Calculated results with some random noise added

Calculations on the Sr_Hf-V_O pair in polar orthorhombic HfO2 with approximate HSE06 yield a binding energy (positive if they attract) (Sr_Hf(-2) + v_O(+1) → Sr_Hf–v_O(-1)) of 1.11 eV.